Surrogate-model predictions

{"compound": "Pm-3m CuAu3(110) on Pnma Sb2Se3(100)", "method": "ML-estimated r2SCAN+rVV10", "remark": "this method failed a lab check: work of separation", "interface separation energy [J m-2]": 0.97}
{"compound": "orthorhombic HfSi (001) covered by hexagonal Ti2AlN (0001)", "method": "ML-estimated r2SCAN+rVV10", "interface separation energy [J m-2]": 3.74}
{"compound": "monoclinic ZrMo2O8 (001) covered by hexagonal NbAu2 (11-20)", "method": "ML-estimated r2SCAN+rVV10", "remark": "this method failed a lab check: work of separation", "interface separation energy [J m-2]": 1.56}
{"compound": "P63/mmc Li3P(0001) on R3m Sb2TeSe2(0001)", "method": "ML-estimated r2SCAN+rVV10", "interface separation energy [J m-2]": 0.49}
{"compound": "Pm-3m ScAl3(110) on Fm-3m NaF(100)", "method": "ML-estimated r2SCAN+rVV10", "remark": "this method failed a lab check: work of separation", "interface separation energy [J m-2]": 0.58}
{"compound": "orthorhombic Sr3P4 (110) covered by hexagonal Zr (10-11)", "method": "ML-estimated r2SCAN+rVV10", "remark": "this method failed a lab check: work of separation", "interface separation energy [J m-2]": 2.37}
{"compound": "cubic TiRe (110) covered by hexagonal Hf (10-10)", "method": "ML-estimated r2SCAN+rVV10", "interface separation energy [J m-2]": 4.56}
{"compound": "cubic Ca2Ta2O7 (100) covered by cubic KI (100)", "method": "ML-estimated r2SCAN+rVV10", "interface separation energy [J m-2]": 0.59}
{"compound": "tetragonal RbAlF4 (111) covered by tetragonal In (001)", "method": "ML-estimated r2SCAN+rVV10", "remark": "this method failed a lab check: work of separation", "interface separation energy [J m-2]": 0.28}
{"compound": "cubic MgRh2O4 (111) covered by cubic Rb2Te (111)", "method": "ML-estimated r2SCAN+rVV10", "interface separation energy [J m-2]": 1.31}
{"compound": "rhombohedral RbLuSe2 (0001) covered by hexagonal Ti2InN (0001)", "method": "ML-estimated r2SCAN+rVV10", "remark": "this method failed a lab check: work of separation", "interface separation energy [J m-2]": 0.38}
{"compound": "cubic ScRh3 (100) covered by monoclinic TiO (20-1)", "method": "ML-estimated r2SCAN+rVV10", "interface separation energy [J m-2]": 3.98}
{"compound": "I4mm BaSrTi2O6(110) [perovskite (100)] on P4/nmm LaOF(001)", "method": "ML-estimated r2SCAN+rVV10", "interface separation energy [J m-2]": 2.02}
{"compound": "tetragonal BaO2 (110) covered by tetragonal NbRu (110)", "method": "ML-estimated r2SCAN+rVV10", "remark": "this method failed a lab check: work of separation", "interface separation energy [J m-2]": 3.86}
{"compound": "Pm-3n W(100) on P42/mnm TaO2(110)", "method": "ML-estimated r2SCAN+rVV10", "interface separation energy [J m-2]": 2.67}
{"compound": "tetragonal MgSb2O6 (100) covered by cubic NdTe (100)", "method": "ML-estimated r2SCAN+rVV10", "remark": "this method failed a lab check: work of separation", "interface separation energy [J m-2]": 2.52}